Within ML-r2SCAN meta-GGA, the Li impurity in Ir at T = 550 K is found to have a free energy of grain boundary segregation of -0.38 eV.
Within ML-r2SCAN meta-GGA, the Br impurity in Rh at T = 750 K is found to have a free energy of grain boundary segregation of -1.37 eV.
Within ML-r2SCAN meta-GGA, Zn in Ni at 500 K is found to have a free energy of grain boundary segregation of -0.18 eV.
the Ti impurity in Cu at T = 500 K was studied in ML-r2SCAN meta-GGA, where its free energy of grain boundary segregation equals -0.45 eV.
Within ML-r2SCAN meta-GGA, the P impurity in Al at T = 500 K is found to have a free energy of grain boundary segregation of -0.60 eV.
Within ML-r2SCAN meta-GGA, Zn in Rh at 650 K is found to have a free energy of grain boundary segregation of -0.24 eV.
Within ML-r2SCAN meta-GGA, the Sn impurity in Ag at T = 900 K is found to have a free energy of grain boundary segregation of -0.13 eV.
Within ML-r2SCAN meta-GGA, the Na impurity in Ag at T = 650 K is found to have a free energy of grain boundary segregation of -0.25 eV.